Neural-network predictions for real and hypothetical materials

ML-r2SCAN+rVV10 run on Ba2 Cu1 P1 (R-3m) finished: net magnetic moment μ = 0.001 μB per atom
ML-r2SCAN+rVV10 and r2SCAN run on Mo1 S8 W3 (P-6m2) finished: highest infrared-active longitudinal optical mode frequency = 467 cm^-1